Properties predicted by machine learning for materials that may not exist

ML-r2SCAN meta-GGA gives MnCaO4 [I41/amd, #141] (absolute temperature 300 K) a lattice contribution to thermal conductivity in the isotopically pure limit of 4.8 W/(m K).
ML-r2SCAN meta-GGA predicts that BiCo6La12 [P4/mmm, #123] has a ħω_p of 2.11 eV.
ML-r²SCAN+rVV10 gives bilayer Ni2BiTe2 (remark: this method failed a lab check) a work of separation W_sep of 0.443 J/m².
ML-r2SCAN meta-GGA gives Pt9Ti2Er [P4/mmm, #123] a formation enthalpy of -1.01 eV per atom.